cubic AgAlCr4S8(110) surface (F-43m) by ML-RPBE → DFT-RPBE CO adsorption energy -0.69 eV
amorphous Si7Se93 by ML-r2SCAN with HSE06's shift (remark: a learned potential made the glass; this method failed a lab check) → predicted Tauc optical gap 1.53 eV